Approximate values from a learned model for real and hypothetical materials

| formula | symmetry | case | method | remark | result |
|---|---|---|---|---|---|
| FrYS2 | R-3m | interstitial Y, in the growth that favours it most | ML-r2SCAN+rVV10 with HSE06 band edges | further charges may be stable | formation energy with Fermi level in mid gap 1.4 eV |
| Ag2MgYF7 | Imma | - | ML-r2SCAN+U and HSE06 | - | electronic permittivity 2.3 |
| 2L-Ti$_5$P$_2$Se$_4$ | - | - | ML-r2SCAN+rVV10 | this method failed a lab check | work of separation 0.39 J/m² |
| Cu2Au5Zn5 | C2/m | - | ML-r²SCAN | - | energy of formation -0.2 eV/atom |
| Ba2MgSi2O7 | C2/c | (001) surface, from the bulk band edges | ML-HSE06 | - | ionization energy 7.2 eV |
| ML WSSe (Se side down) on a ZrSiS electrode | - | - | ML-r2SCAN+rVV10 | - | unrelaxed work of separation 0.3 J/m² |
| Mg$_2$PdAg | P4/mmm | (201) slab | an ML model of the study of adsorption in HSE06 (starting from r2SCAN's structures) | - | adsorption energy of H by HSE06 -0.3 eV |
| amorphous Y53W26Sn21 oxide | - | - | ML-r2SCAN+rVV10 | a learned potential made the glass | Young's modulus 93 GPa |